Machine-learning estimates, not calculations

[ML-estimated r²SCAN+rVV10] cadmium cyanamide (011̄2) (R3̄m) covered by yttrium disilicide (112̄0) (P6/mmm) (remark: this method failed a lab check: work of separation): work of separation = 0.91 J/m²
[ML-estimated r²SCAN+rVV10] manganese aluminum (201) (P4/mmm) covered by palladium monotelluride (0001) (P6₃/mmc): work of separation = 2.64 J/m²